# Surrogate-model predictions for materials that may not exist

We ran ML-r2SCAN on Cu₄AgH₄IrPd₁₂ in #187 and found that its predicted band gap with spin-orbit coupling is 0.0 eV.